Predictions of a model fitted to DFT for possibly hypothetical materials (not simulated directly).

When a dilute Ti solute in Fe (Im-3m) is calculated with ML-r2SCAN, the enthalpy of solution from the pure element is -0.58 eV.

We ran ML-r2SCAN on an isolated Mg impurity in molybdenum (No. 229) and found that its enthalpy of solution from the pure element is 0.80 eV.